Estimates, from a fitted model

For each compound: ML-estimated forbidden gap [eV]; ML-estimated thermal conductivity [W/(m K)]
Na2Cd3(GeS4)2 is 2.87, 1.25
BaSb2O3F2 is 3.82, 1.56
KSb(SeO₄)₂ is 4.02, 2.16
Mg2AuN2F is 2.17, 4.70
Y₂W₄O₁₁ is 0.94, 4.71
Lu0.85Dy0.15VO4 is 3.70, 6.6
NaNiO₃Pr is 2.54, 2.88
Ga3Ag3GeSe8 is 1.87, 0.54